Surrogate-model predictions

Q: What does ML-r2SCAN+rVV10 give for Nb3Pt(100) with a Nb2AlC(0001) overlayer?
A: The interfacial work of separation is 5.26 J m-2.

Task: estimate the ML-r2SCAN+rVV10 result for Pt(110) with a Cs(110) overlayer.
Answer: interfacial work of separation 1.45 J m-2

Task: estimate the ML-r2SCAN+rVV10 result for CdF2(111) with a ScPt3(111) overlayer (remark: this method failed a lab check: work of separation).
Answer: interfacial work of separation 1.27 J m-2

Task: estimate the ML-r2SCAN+rVV10 result for TiSi2(111) [Fddd] with a SmRh(110) overlayer.
Answer: interfacial work of separation 2.85 J m-2

Q: What does ML-r2SCAN+rVV10 give for Im-3m Mo(100) on Pbcn Rh2S3(100) (remark: this method failed a lab check: work of separation)?
A: The interfacial work of separation is 3.58 J m-2.

Task: estimate the ML-r2SCAN+rVV10 result for ZrTe(10-11) with a Zr2Se(110) overlayer.
Answer: interfacial work of separation 2.46 J m-2

Task: estimate the ML-r2SCAN+rVV10 result for Gd3GaO6(110) with a rhombohedral GeTe(11-20) overlayer.
Answer: interfacial work of separation 0.47 J m-2

Q: What does ML-r2SCAN+rVV10 give for BaTe3(001) with a NaCl(100) overlayer?
A: The interfacial work of separation is 0.17 J m-2.